At the ML-r2SCAN meta-GGA level, Zn₄Au₂La (Cmmm, orthorhombic) shows a SOC-corrected cohesive energy of 2.85 eV per atom.
According to ML-r2SCAN meta-GGA, Pt₃Ag₄ (Immm, orthorhombic) has a SOC-corrected cohesive energy of 3.88 eV per atom.